Machine-learning estimates, not calculations

When a pair made of hafnium replacing aluminum and a vanadium interstitial defect in wurtzite aluminium nitride (P6_3mc, #186) is calculated with surrogate DFT-HSE06, the pairing energy (positive = bound) for (Hf_Al–vanadium_i)• formed from Hf_Al• + vanadium_i× is 0.87 eV.
We ran ML-estimated HSE06 on the Mg_Zr-K_i pair in monoclinic ZrO2 and found that its neutral-state association energy is 4.29 eV.
When a complex of aluminum substituting for zirconium and potassium at a zirconium site in HfZrO4 (Pc) (an ordered alloy) is calculated with ML-estimated HSE06, the energy gain upon Al_Zr(-1) + K_Zr(-1) → Al_Zr–K_Zr(-2) is 1.31 eV.
We ran ML-predicted HSE06 on one Al atom in place of a host Mo atom next to the As_S substitutional defect in 2H-MoS2 and found that its binding energy (positive if they attract) (Al_Mo(-1) + As_S(-1) → Al_Mo–As_S(-2)) is 0.04 eV.
We ran ML-estimated HSE06 on a nearest-neighbor pair of a copper interstitial and fluorine replacing an oxygen atom in θ-Al2O3 and found that its binding energy (positive if they attract) (F_O(+1) + Cu_i(+2) → F_O–Cu_i(+3)) is -1.02 eV.
We ran ML-estimated HSE06 on the Ga_N-Lu_Si complex in β-Si3N4 and found that its binding energy (positive if they attract) (Ga_N(-1) + Lu_Si(-1) → Ga_N–Lu_Si(-2)) is -0.33 eV.
We ran estimated HSE06 on the O_Se-O_i complex in bulk 2H-WSe2 and found that its binding energy (positive if they attract) (O_Se(0) + O_i(-2) → O_Se–O_i(-2)) is 0.48 eV.
We ran ML-estimated HSE06 on the Bi_Ge-Zn_Ge pair in Ge-I and found that its pair binding energy for a Fermi level at the conduction band's bottom is 0.8 eV.
When a nearest-neighbor pair of interstitial N and a Re atom occupying a Ga site in zinc-blende GaAs (F-43m) is calculated with ML-predicted HSE06, the defect-pair binding energy for Re_Ga(0) + N_i(-1) → Re_Ga–N_i(-1) is 0.8 eV.
When the Mg-on-La substitution as a nearest neighbour of the Cl interstitial in rhombohedral perovskite LaAlO3 is calculated with ML-HSE06, the binding energy (positive if they attract) (Mg_La(0) + Cl_i(+2) → Mg_La–Cl_i(+2)) is 1.54 eV.
We ran ML-HSE06 on the C_Si-N_Si complex in zinc-blende SiGe (an ordered alloy) and found that its neutral binding energy is 0.17 eV.
When the O vacancy adjacent to the Ta_Si substitutional defect in sinoite (Si2N2O) is calculated with ML-HSE06, the binding energy (positive if they attract) (Fermi level at the valence band's top) is -0.85 eV.